{"formula": "SrVIO6", "sg": "C2221, #20", "case": "temperature: 300", "xc": "ML-DFT-r2SCAN", "isotopically pure average lattice thermal conductivity at 300 K (r2SCAN, BTE) [W/m-K]": 1.56}
{"formula": "SrAs2O4", "sg": "C2/m, #12", "xc": "ML-r2SCAN+rVV10", "isotopically pure average lattice thermal conductivity at 300 K (r2SCAN, BTE) [W/m-K]": 3.8}
{"formula": "Bi3HfZrTa11O36", "sg": "P1, #1", "case": "temp. 300 K", "xc": "ML-DFT-r2SCAN", "lattice thermal conductivity κ_pure of isotopically pure material [W/m-K]": 2.10}
{"formula": "Ga2SiO5", "sg": "P63/mmc, #194", "case": "temp. 300 K", "xc": "ML-DFT-r2SCAN", "lattice thermal conductivity κ_pure of isotopically pure material [W/m-K]": 10.2}
{"formula": "Ca12ZnBiSbAs8", "sg": "Pmmn, #59", "case": "temperature: 300", "xc": "ML-r2SCAN+rVV10", "isotopically pure average lattice thermal conductivity at 300 K (r2SCAN, BTE) [W/m-K]": 1.87}
{"formula": "Y2GeO4", "sg": "C2/m, #12", "xc": "ML-r2SCAN+rVV10", "isotopically pure average lattice thermal conductivity at 300 K (r2SCAN, BTE) [W/m-K]": 3.7}
{"formula": "AgK5S8", "sg": "F-43m, #216", "case": "temperature: 300", "xc": "ML-r2SCAN+rVV10", "isotopically pure average lattice thermal conductivity at 300 K (r2SCAN, BTE) [W/m-K]": 0.72}
{"formula": "Cs2SmCdSe3S", "sg": "Cmcm", "xc": "ML-r2SCAN+rVV10", "isotopically pure average lattice thermal conductivity at 300 K (r2SCAN, BTE) [W/m-K]": 0.99}
{"formula": "Zn2MgTe3", "sg": "Cmc21", "case": "at 300 K", "xc": "ML-r2SCAN+rVV10", "lattice thermal conductivity κ_pure of isotopically pure material [W/m-K]": 11.1}
{"formula": "Sr2Cu2ThTe5", "sg": "C2/m", "xc": "ML-r2SCAN+rVV10", "isotopically pure average lattice thermal conductivity at 300 K (r2SCAN, BTE) [W/m-K]": 1.18}
{"formula": "Ba4Y3F17", "sg": "R3m, #160", "case": "temp. 300 K", "xc": "ML-DFT-r2SCAN", "lattice thermal conductivity κ_pure of isotopically pure material [W/m-K]": 1.21}
{"formula": "BeMg2SeS2", "sg": "Cmc21, #36", "xc": "ML-r2SCAN+rVV10", "isotopically pure average lattice thermal conductivity at 300 K (r2SCAN, BTE) [W/m-K]": 14.8}